Estimates for ideal, clean interfaces

LaMg₃(111)/Na₄OI₂(001) junction
functional: estimated r2SCAN+rVV10
remark: this method failed a lab check: work of separation
work of separation (WoS): 0.4 J/m^2

copper disulfide (100)/hexagonal copper aluminum oxide (101̄0) junction
functional: estimated r2SCAN+rVV10
remark: this method failed a lab check: work of separation
work of separation (WoS): 0.4 J/m^2

copper gallium sulfide (101)/aluminum arsenide (110) junction
functional: estimated r2SCAN+rVV10
work of separation (WoS): 1 J/m^2

titanium aluminide (101)/molybdenum mononitride (101̄1) junction
functional: estimated r2SCAN+rVV10
work of separation (WoS): 3.9 J/m^2